# Machine-learning estimates for possibly hypothetical materials

According to ML-r2SCAN with HSE06 band edges, the Re/β-Ga2O3(100) interface (remark: this method failed a lab check) has a Schottky barrier Φn of 0.4 eV.
At the ML-r2SCAN with HSE06 band edges level, the ZrGe/GaN(10-10) interface (remark: this method failed a lab check) shows a Schottky barrier Φn of 0.8 eV.
According to ML-r2SCAN with HSE06 band edges, the WGe2/CdSe(000-1) interface (remark: this method failed a lab check) has a Schottky barrier Φn of 0.1 eV.
According to ML-r2SCAN with HSE06 band edges, the Ca5Ge3/AlN(10-10) interface (remark: this method failed a lab check) has a Schottky barrier Φn of 2.5 eV.
According to ML-r2SCAN with HSE06 band edges, the Sc3Si5/Ge(110) interface (remark: this method failed a lab check) has a Schottky barrier Φn of 0.4 eV.
According to ML-r2SCAN with HSE06 band edges, the Nb4N5/AlN(0001) interface (remark: this method failed a lab check) has a Schottky barrier Φn of 2.9 eV.
At the ML-r2SCAN with HSE06 band edges level, the LaGa2/c-BN(110) interface (remark: this method failed a lab check) shows a Schottky barrier Φn of 2.3 eV.
According to ML-r2SCAN with HSE06 band edges, the ScIr/Si(110) interface, with Sr segregated at the interface (remark: this method failed a lab check) has a Schottky barrier Φn of 0.4 eV.
According to ML-r2SCAN with HSE06 band edges, Lu3Si5 on AlGaN2(10-10) (remark: this method failed a lab check) has a Schottky barrier Φn of 1.5 eV.
According to ML-r2SCAN with HSE06 band edges, the WSi2/Ge(111) interface (remark: this method failed a lab check) has a Schottky barrier Φn of 0.7 eV.
According to ML-r2SCAN with HSE06 band edges, the TiB2/Ga2AsSb(001) interface (remark: this method failed a lab check) has a Schottky barrier Φn of 0.1 eV.
At the ML-r2SCAN with HSE06 band edges level, the Pt2Sn3/AlGaN2(10-10) interface (remark: this method failed a lab check) shows a Schottky barrier Φn of 2.1 eV.
According to ML-r2SCAN with HSE06 band edges, the Ta2AlC/ZnTe(001) interface (remark: this method failed a lab check) has a Schottky barrier Φn of 1.1 eV.
At the ML-r2SCAN with HSE06 band edges level, the VPd3/Si(110) interface (remark: this method failed a lab check) shows a Schottky barrier Φn of 0.6 eV.
According to ML-r2SCAN with HSE06 band edges, the EuSi2/diamond(111) interface (remark: this method failed a lab check) has a Schottky barrier Φn of 4.0 eV.
According to ML-r2SCAN with HSE06 band edges, ReSi on 6H-SiC(0001) (remark: this method failed a lab check) has a Schottky barrier Φn of 1.0 eV.